Within ML-r2SCAN+rVV10, Cmcm LaRh(010) on Fddd Ag2SeO4(011) (remark: this method failed a lab check) is found to have an interfacial work of separation of 2.92 J m-2.
Pr3Si2O7Br3 (P21) was studied in ML-hybrid DFT (HSE06) (remark: 4f levels left out), where its estimated E_g equals 5.62 eV.
Within ML-hybrid DFT (HSE06), the (30-1) face of BiY3S6 (#11) (from the bulk band edges) is found to have an ionization energy of 6.45 eV.
A neutral Al vacancy defect (Vac_Al) in SrAlNbO6 (#163) (μ_Al at the Al-rich limit) was studied in ML-DFT (r2SCAN), where its formation enthalpy equals 11.31 eV.
Within ML-DFT (r2SCAN), β-Ga2O3(-201) contacted by LaPd3 is found to have an interfacial energy per unit area (γ_int) of -0.70 J m-2.
HfScTi3Au3 (#12) was studied in ML-PBEsol with spin–orbit coupling, where its electrical resistivity at 300 K equals 72 μΩ cm.
The (21-31) face of TaFeSi (#189) was studied in ML-DFT (r2SCAN), where its surface energy σ equals 2.65 J m-2.
CuFeF6 (#148) (absolute temperature 300 K) was studied in ML-r2SCAN+U, where its isotopically pure κ_ph equals 10.0 W/(m K).